# Approximate values from a learned model for materials that may not exist

At the ML-r²SCAN level, HfNbNi2 (Pm) shows a colour CIELAB (L*) of 78.7.

At the ML-r²SCAN level, WRh2O7 (Pmm2) shows a colour CIELAB (L*) of 58.9.

According to ML-r²SCAN, ZnAuIn2 (P4/mmm) has a colour CIELAB (L*) of 94.5.

According to ML-r²SCAN, Au4Pd3Bi3SnNi5 (Imm2) has a colour CIELAB (L*) of 80.2.

At the ML-r²SCAN level, Ni4Cu6Co6Zn9Zr15 (I-4m2) shows a colour CIELAB (L*) of 79.4.

At the ML-r²SCAN level, Cu4Zr (I4/m) shows a colour CIELAB (L*) of 78.6.

According to ML-r²SCAN, Zn2AuCu5Ba (P-3m1) has a colour CIELAB (L*) of 86.2.

At the ML-r²SCAN level, Pt2AuMg3 (Cmmm) shows a colour CIELAB (L*) of 86.7.